To the reader: each result here is what a machine-learned model estimates the named functional would give, not a calculation or measurement. Some random noise has been added.

The total binding energy (neutral cluster relative to all its separate neutral parts, positive if bound) obtained with estimated HSE06 hybrid DFT for a single P2MgV defect in Ge is 5.04 eV.
Within estimated r2SCAN meta-GGA, the segregation energy (negative when the best interface site is more stable than a site inside the semiconductor) for interstitial H at the buried interface of TiPt3-covered silicon(001) (remark: an idealized interface) comes to about -0.71 eV.
The binding energy (positive = bound) for neutral defects obtained with estimated HSE06 hybrid DFT for a vanadium substitutional complexed with a magnesium substitutional in Si is 2.1 eV.
Estimated r2SCAN meta-GGA predicts the solute segregation energy (energy with the dopant at its preferred interface site less that with it in the semiconductor) for one N atom in place of a host Si atom at the plane of contact between Ni3Ge and silicon(110) (remark: an idealized interface) to be -2.71 eV.
